H22C19Se19N2O4 (Pc, #7), 300 K / ML-r²SCAN+U / isotopically pure lattice thermal conductivity 0.9 W/(m K)
interface of Mg0.25Zn0.75Se with MgSe0.0625S0.9375 on a (110) Zn0.5Cd0.5Te substrate / ML-HSE06 + SOC (remark: this method failed a lab check) / electron barrier from the first layer into the second 0.7 eV
Co3SiO5 (P6_3/mmc, #194) / ML-DFT (r2SCAN) / formation energy -1.7 eV per atom
Lu3TaN4 (R3), (12-32) surface / ML-BEEF-vdW, on RPBE's structures / adsorption energy of O by BEEF-vdW -2.2 eV
Hg0.25Mg0.75S/Zn0.5Mg0.5Se on Si0.75Ge0.25(001) / ML-HSE06 + SOC (remark: this method failed a lab check) / electron barrier from the first layer into the second 0.6 eV
K0.5Na0.5SbO3/SrZr0.75Sn0.25O3 on KTaO3(001) / an ML model of a dielectric-dependent hybrid + SOC (remark: this method failed a lab check) / hole barrier from the first layer into the second 0.0 eV
interface of PbHfO3 with KNb0.5Ta0.5O3 on a (001) GdScO3 substrate / an ML model of a dielectric-dependent hybrid + SOC (remark: this method failed a lab check) / hole barrier from the first layer into the second 0.9 eV
Na2Mo2S3 (P-1, #2), Na vacancy defect, in the growth environment that most promotes this defect / ML-r²SCAN+rVV10 with HSE06 band edges (remark: further charges may be stable) / formation energy with Fermi level in mid gap -0.1 eV
SnO2 (P4_2/mnm, #136), Ga on the Sn site, in the growth environment that most promotes this defect / ML-r²SCAN with HSE06 band edges (remark: further charges may be stable) / formation energy with Fermi level in mid gap 1.7 eV
C2TeSe2 (Cc, #9) / ML-r²SCAN+rVV10 / hole mass 0.9 m_e
Ti2SiC MAX phase, neutral Si vacancy defect, under silicon-rich conditions / ML-DFT (r2SCAN) / formation energy 2.1 eV
Ca4LaO(BO3)3 (Cm, #8), Hf on the La site / ML-hybrid DFT (HSE06) (remark: further charges may be stable) / transition level above valence band (0/-1) 5.7 eV
non-crystalline Ge43Sb2Te55 (at.%) / ML-r²SCAN with HSE06's shift (remark: a learned potential made the glass; this method failed a lab check) / estimated Tauc gap 0.4 eV
Zr5Te4(110) (I4/m)/SrV2O6(001) (Pnma) junction / ML-r²SCAN+rVV10 (remark: this method failed a lab check) / work of separation 1.0 J/m²
LiInGaSi2As5 (P21), (10-1) surface / ML-DFT (r2SCAN) / ionization energy 5.1 eV
amorphous Nd0.6V0.4O1.16N0.5 on GaN / ML-r²SCAN with hybrid band edges (remark: a learned potential made the glass; this method failed a lab check; 4f levels left out) / electron barrier 0.9 eV
CuSi2P3 (Cc, #9), Se on the P site / ML-r²SCAN with HSE06 band edges (remark: further charges may be stable) / transition level above valence band (0/-1) 1.1 eV
Na2SiAs2 (P-3m1, #164) / ML-r²SCAN+rVV10 / hole mass 0.6 m_e
Mg2FeAu2 (I4/mmm), (001) surface / ML-DFT (r2SCAN) / surface energy 1.0 J/m²
LaSc(AsO4)2 (I-4, #82) / ML-DFT (r2SCAN) / hole mass 3 m_e
RhPd3Sb2 (C2/m) / ML-DFT (r2SCAN) / bulk modulus 150 GPa
interface of NaNbO3 with BaTi0.75Hf0.25O3 on a (001) KTaO3 substrate / an ML model of a dielectric-dependent hybrid + SOC (remark: this method failed a lab check) / hole barrier from the first layer into the second 0.1 eV
NiZn2 (P-3m1) / ML-DFT (r2SCAN) / bulk modulus 139 GPa
amorphous Hf50Zr29Y15Al6 oxide / ML-r²SCAN+rVV10 (remark: a learned potential made the glass) / density 7.4 g/cm³
ordered GaAs0.25P0.75 (P-43m, #215), Mg on the Ga site / ML-r²SCAN with HSE06 band edges (remark: further charges may be stable) / transition level above valence band (+1/0) 0.0 eV
HfRu3C (Pm-3m, #221), (221) facet / ML-DFT (r2SCAN) / work function 4.5 eV
CaBeH6W2N2O6 (P-1, #2), Ca vacancy defect / ML-hybrid DFT (HSE06) (remark: further charges may be stable) / transition level above valence band (0/-1) 1.1 eV
MoNi4/Si(001) interface, with H segregation / ML-r²SCAN with HSE06 band edges (remark: this method failed a lab check) / electron barrier 0.6 eV
Co(10-10) contact to WSSe monolayer (Se side down) / ML-r²SCAN+rVV10 with HSE06 band edges (remark: this method failed a lab check) / electron barrier 0.9 eV
OsAsS (P2_1/c, #14), (010) facet / ML-r²SCAN+rVV10 / ionization energy 5.2 eV
Mg6Al2CoIr7 (I4/mmm, #139) / ML-DFT (r2SCAN) / plasma frequency 4.7 eV
La3Au5Pb (Imma, #74), (001) facet / ML-RPBE / adsorption energy of C by RPBE 3.5 eV